| Formula | Symmetry | System | Method | Remark | Result |
|---|---|---|---|---|---|
| CsFeMoSO8 | R3 | - | ML-r2SCAN+U | - | average electron effective mass 11.6 m_e |
| Sr (strontium) | #229 | dilute W solute | ML-r²SCAN | - | solution energy E_sol (elemental solute reference) 2.56 eV |
| Fr2Pd3S4 | Fddd | (001) surface | ML-r2SCAN+rVV10 | - | IP 3.63 eV |
| P63/mmc Zn(0001) on I23 Bi12GeO20(110) | - | - | ML-r2SCAN+rVV10 with HSE06 band edges | this method failed a lab check | Φ_Bn 0.89 eV |
| film of V₃Au on a-ZrO₂ | - | - | ML-r²SCAN | a learned potential made the glass; this method failed a lab check | effective work function (EWF) 4.08 eV |
| (107)-oriented Sn₂₈Ga₈ZrMg₇ surface | #139 | - | ML-r²SCAN | - | surface energy per unit area 0.46 J m-2 |
| Mo₂Zn₃Sr₃O₁₂ | #1 | - | ML-r²SCAN | - | high-frequency relative permittivity 4.51 |
| (111̄)-oriented Tl₂Li₂Se₃S surface | #5 | - | ML-r2SCAN+rVV10 | - | IP 5.90 eV |
| In₀.₃₇₅Al₀.₆₂₅As₀.₂₅Sb₀.₇₅/AlAs₁₋ₓSbₓ (x = 0.875), pseudomorphic on GaSb(001) | - | - | ML-HSE06 with spin–orbit coupling | this method failed a lab check | valence band lineup (In₀.₃₇₅Al₀.₆₂₅As₀.₂₅Sb₀.₇₅ measured from AlAs₀.₁₂₅Sb₀.₈₇₅) 0.16 eV |
| CoCr | #123 | - | ML-r²SCAN | - | plasma energy 5.10 eV |
| Y2Pt4GeSi3 | P-4m2 | (111) surface | ML-r²SCAN | - | vacuum work function 4.21 eV |
| Cr₁₀H₁₈S₄Fe₂ | #2 | - | ML-r2SCAN+rVV10 | - | hole effective mass m_p* 8.0 m_e |
| CsSi (cesium monosilicide) | #142 | Li interstitial (Liᵢ) | ML-HSE | further charges may be stable | trap level E_t − E_v (+/0) 1.73 eV |
| (PbO)₀.₃₆(ZrO₂)₀.₃₅(ZnO)₀.₂₉ glass | - | - | ML-r2SCAN+rVV10 | a learned potential made the glass | mass per unit volume 6.69 g cm⁻³ |
| CaMg₂Cl₆·12H₂O | #148 | - | ML-HSE | - | predicted energy gap 6.71 eV |
| MgNiU | #62 | - | ML-r²SCAN | - | plasma energy 1.78 eV |
| Sc₅Sb₄Te | #71 | - | ML-r²SCAN | - | resistivity ρ at 300 K 22.1 μΩ·cm |
| SeC | #225 | - | ML-r2SCAN+rVV10 | - | bulk modulus B 66 GPa |
| ZnWTi₂ | #123 | - | ML-r²SCAN | - | plasma energy 4.53 eV |
| amorphous Cu66Al24Y6Si4 oxide | - | - | ML-r2SCAN+rVV10 | a learned potential made the glass | formation energy per atom -2.01 eV atom⁻¹ |
| Li3SrCuS3 | R3m | Li vacancy | ML-r2SCAN+rVV10 with HSE06 band edges | further charges may be stable | trap level E_t − E_v (0/-) 0.37 eV |
| Yb3PSe4 | Pmn21 | P and Se on each other's sites, charge: 0 | ML-r²SCAN | - | E_f (close antisite pair) 1.55 eV |
| Co₃Mg₃Ca₂Sr₄O₁₂ | #16 | neutral vacant Ca site (Va_{Ca}), at the Ca-rich extreme | ML-r²SCAN | - | formation enthalpy 6.06 eV |
| amorphous Ta47Na47Ba6 oxide | - | - | ML-r2SCAN+rVV10 | a learned potential made the glass | Young's modulus 58 GPa |
| (SiO₂)₀.₉₂₅(La₂O₃)₀.₀₇₅ glass | - | - | ML-r2SCAN+rVV10 | a learned potential made the glass | mass per unit volume 2.87 g cm⁻³ |
| Ga₂NpK₂SiS₈ | #1 | - | ML-r2SCAN+rVV10 | - | average electron effective mass 19.3 m_e |
| ZnCu₅Y₂ | #11 | - | ML-r²SCAN | - | predicted energy gap 0.00 eV |
| Zn₇Pt | #187 | - | ML-r²SCAN | - | bulk modulus B 122 GPa |
| InAs/AlₓGa₁₋ₓAs (x = 0.875), pseudomorphic on Si(001) | - | - | ML-HSE06 with spin–orbit coupling | this method failed a lab check | conduction band lineup (Al₀.₈₇₅Ga₀.₁₂₅As measured from InAs) 0.64 eV |
| ThBPO₃N₂ | #14 | vacant P site (Va_{P}), defect formation energy minimized over growth conditions | ML-r2SCAN with HSE06 band edges | further charges may be stable | defect formation enthalpy with the Fermi energy at midgap 6.38 eV |
| Tl₃BSe₃ | #176 | - | ML-HSE | - | ΔE_f -0.36 eV atom⁻¹ |
| monolayer SnSe2 on graphite | - | - | ML-r2SCAN+rVV10 with HSE06 band edges | this method failed a lab check | Φ_Bn 0.19 eV |